# ML estimates for possibly hypothetical materials (not calculations)

YSb (Fm-3m) by ML-r²SCAN+rVV10 -> bulk modulus K 65 GPa
Y5AlS4 (P4/mbm) by ML-DFT (r2SCAN) -> predicted E_gap 0.00 eV